Estimates, from a fitted model

# ML-estimated forbidden gap [eV]
Cs2BaCr2O8 2.8
Rb5Hg2Cl4Br5 3.5
Hf4N7SrY 2.2
CoO0.86Cl0.14 2.6
EuNa2SnSe4 2.0
Ba2As0.8Sb1.2S5 1.9
Sc0.96Zr0.04N0.94 1.2
BaAsSe3 1.8
Ag3SBr0.6I0.4 1.0
Ca4InAgSe6 2.2
Zr0.97Hf0.03O2 5.3
Bi1.8Sc0.2Se3 0.49
Ba0.95Pb0.05Bi2O6 2.5
Zn1.2Sr0.8W3O8 1.3
CsSc12In2As3S17 1.3
Ho(CuS)3 1.6
LiAgS 1.8
Ag0.04Sc0.96Cl2 1.7
In2Ge3Se6 (R-3m) 1.1
MnGeC2 1.5
N0.75C0.25 3.9
LiFeP2S7 1.8
Ba4In0.97Pb0.03SbO8 3.4
YIO (P4/nmm) 4.7
K2ZnGe2O6 4.6
Li2InCdTe4 1.7
CuGa0.7In0.3Se2 1.4
In0.99Ga0.01N 0.9
Ba3.3Er0.7Bi3 0.23
Ga1.6Sb0.4Se0.15 0.79
FeSb0.3Ta0.7O4 (C2/c) 2.2
ZrClO 1.4